Properties predicted by machine learning for known or invented materials.

La3V12ZnPt12Rh4 [I4mm, tetragonal] | ML-r2SCAN | spectral reflectance R(λ) at 650 nm: 59.5 %
Mn4ZnIn [C2/m, monoclinic] | ML-r2SCAN | spectral reflectance R(λ) at 650 nm: 52.9 %